Estimates from a network trained on simulations for materials that may not exist (not first-principles results).

[ML-HSE06 + SOC] InGaP (In content 43.75%)/zinc selenide heterojunction (substrate: GaAs(001)) (remark: this method failed a lab check): hole barrier from the first layer into the second = 0.41 eV